Values estimated by a neural network for materials that may not exist (not calculations).

At the ML-DFT-r2SCAN level, amorphous Al$_{0.45}$Lu$_{0.36}$Hf$_{0.19}$O$_{0.548}$N$_{0.698}$ (remark: a learned potential made the glass) shows a static dielectric constant of 15.6. According to ML-DFT-r2SCAN, the (010) face of GdSrLiS$_{3}$ [C2/m] has a VBM depth below vacuum of 4.95 eV.